These calculated values have been blurred a little, so none is exact

Q: What does approximate HSE06 hybrid DFT give for La on Hf's site next to Sn on Hf's site in monoclinic HfO2 (space group P21/c)?
A: The pairing energy for La$_{\mathrm{Hf}}$′ + Sn$_{\mathrm{Hf}}$′′ ⇌ (La$_{\mathrm{Hf}}$–Sn$_{\mathrm{Hf}}$)′′′ (> 0 is attractive) is 0.3 eV.

Q: What does approximate HSE06 hybrid DFT give for Ta on Zr's site next to a vacancy of Zr in monoclinic ZrO2 (space group P21/c) (remark: the host may rearrange around Ta_Zr–v_Zr(+1); the host may rearrange around v_Zr(0); v_Zr can rearrange into a lower defect)?
A: The pairing energy for Ta$_{\mathrm{Zr}}^{•}$ + V$_{\mathrm{Zr}}^{×}$ ⇌ (Ta$_{\mathrm{Zr}}$–V$_{\mathrm{Zr}}$)$^{•}$ (> 0 is attractive) is 0.57 eV.

Task: estimate the approximate HSE06 hybrid DFT result for the N$_{\mathrm{C}}$-B$_{\mathrm{C}}$ complex in 4H-CSi.
Answer: pairing energy for neutral pair from neutral constituents (> 0 is attractive) 3.11 eV